Machine-learning estimates, not calculations

With ML-estimated r2SCAN, we obtain for vacancy-assisted diffusion of substitutional P on O sites in β-Ga2O3 (space group C2/m, monoclinic) (charge state +1) a migration barrier of 2.5 eV.
With surrogate HSE06, we obtain for vanadium migration by the interstitial mechanism in SiC (space group F-43m) (3C, charge +2) a migration barrier of 3.1 eV.
With ML-estimated r2SCAN, we obtain for Pd interstitial migration in corundum Al2O3 (space group R-3c, rhombohedral) (charge state +4) a migration barrier of 4.3 eV.
Calculations on Zr migration by the vacancy mechanism in TiN (space group Fm-3m) (rock-salt, on N's site, paired with a vacancy of N) with ML-predicted r2SCAN yield a migration barrier of 4.26 eV.
Calculations on vacancy-assisted diffusion of substitutional Co on Si sites in Si (charge state -1) with surrogate HSE06 yield a migration barrier of 1.4 eV.
With estimated r2SCAN, we obtain for Sr migration by the vacancy mechanism in GaAs (space group F-43m) (zinc-blende, on Ga's site, paired with a vacancy of Ga, charge -4) a migration barrier of 2.38 eV.
Calculations on Al migration by the interstitial mechanism in SrTiO3 (space group I4/mcm) (tetragonal, charge +3) with ML-estimated HSE06 yield a migration barrier of 0.84 eV.
Calculations on Pd interstitial migration in Ge (charge state +2) with estimated HSE06 yield a migration barrier of 0.5 eV.
With ML-predicted r2SCAN, we obtain for Sb interstitial migration in β-Si3N4 (space group P63/m, hexagonal) (charge state 0) a migration barrier of 0.2 eV.